Estimates, from a fitted model

For each compound: ML-estimated direct bandgap [eV]; ML-estimated linear coefficient of thermal expansion [10⁻⁶/K]; ML-estimated ΔH_f [eV/atom]
AgRh2Br7 (Fd-3m) is 1.45 20.0 -0.56
IrSi3P2.76As0.24 (Cm) is 1.85 5.7 -0.55
TbAgI4 is 2.84 24.6 -1.2
Gd2Ba2Te5 (gadolinium barium telluride) is 1.23 13.3 -1.8
Li2Eu3Ge2Se8 is 1.78 14.1 -1.4
Hg0.8Cu0.2F2 (mercury copper fluoride) is 3.86 18.9 -1.7
PbIN is 1.92 24.2 0.03
Cr0.957Ga0.043S2 is 1.21 10.7 -0.74
Pd3Nb2Na6Cs2N10 is 2.44 21.2 -0.41
FeWN3 (iron tungsten nitride) (R3c) is 0.97 7.2 -0.20
Ge0.2Sn0.8S (Pnma) is 1.34 14.1 -0.50
ordered CaS0.25Se0.75 (R-3m) is 4.55 14.6 -2.4
Sn0.9Sb0.1Se2 is 1.33 13.1 -0.39
Al1.4Fe0.6O3 (aluminum iron oxide) is 3.16 7.7 -2.9
SrGe2Se2S is 1.80 15.8 -1.0
Bi2Cs18C3I9N3 is 2.13 33.0 -0.9
K2Nb4O11 (potassium niobium oxide) is 4.01 8.4 -2.8
Gd2Fe4Ni3Se12 (gadolinium iron nickel selenide) is 0.70 15.7 -0.75
IrC3P3 is 2.73 6.7 0.24
SrSc2Se4 (strontium scandium selenide) is 2.01 13.6 -2.0
Rb2AgBiBr2.4I3.6 is 2.25 26.7 -1.0
In0.53Ga0.47Bi0.04As0.96 (indium gallium bismuth arsenide) is 0.71 5.8 -0.31
BeSCl is 4.49 22.0 -1.2
Be3B2Si6O18 is 8.25 3.5 -3.1